Surrogate-model predictions

[ML-predicted r2SCAN+rVV10] Pm-3m CoGa(110) on I-4 Zr3Te(110): ideal work of separation (W_sep) = 3.8 J m⁻²
[ML-predicted r2SCAN+rVV10] Ca(001) on Ni2Si(100) (Co2Si structure) (remark: this method has passed no lab check, and failed one on pairs that react): separation work = 2.5 J m⁻²
[ML-predicted r2SCAN+rVV10] Pb (100) [Fm-3m]/RbH (100) [Fm-3m] (remark: this method failed a lab check: work of separation): ideal work of separation (W_sep) = 0.4 J m⁻²
[ML-predicted r2SCAN+rVV10] Fm-3m LuS(100) on Pmmn Cu3Sn(001): ideal work of separation (W_sep) = 1.5 J m⁻²